Machine-learning estimates for known or invented materials (not simulated directly).

* Sr3AsN in #74, Sr_i: ML-r2SCAN with HSE06 band edges (remark: further charges may be stable) (1+/0) thermodynamic transition level above the valence band edge 1.5 eV
* junction between Al0.75Ga0.25As0.5P0.5 and AlAs (substrate: GaAs(001)): ML-HSE06+SOC (remark: this method failed a lab check) conduction band offset (AlAs relative to Al0.75Ga0.25As0.5P0.5) 0.1 eV
* tin(IV) fluoride (SnF4) in #139, Sb_Sn: ML-r2SCAN+rVV10 with HSE06 band edges (remark: further charges may be stable) (0/1-) thermodynamic transition level above the valence band edge 4.9 eV
* amorphous 86.5MgO-9.4GeO2-4.2Al2O3 (mol%): ML-r2SCAN with HSE06's shift (remark: a learned potential made the glass; this method failed a lab check) predicted optical band gap E_g from the Tauc plot 4.2 eV
* ThN(100) [Fm-3m]/InNbO4(010) [P2/c]: ML-r2SCAN+rVV10 with HSE06 band edges (remark: this method failed a lab check) E_c − E_F at the interface 0.7 eV
* Ga2SbP in I-42d, interstitial H: an ML model of the study of a defect (r2SCAN+rVV10, against HSE06's band edges) (remark: further charges may be stable) energy of formation of the defect with the Fermi energy at the gap centre, in the growth limit that favours it 1.9 eV
* Ca6Ge5N2 in #59: ML-r²SCAN ħω_p 2.3 eV
* β-Al0.5In0.5GaO3/β-ScYO3 on β-Al0.25Ga1.75O3(001): an ML model of a dielectric-dependent hybrid+SOC (remark: this method failed a lab check) conduction band offset (β-ScYO3 relative to β-Al0.5In0.5GaO3) 2.1 eV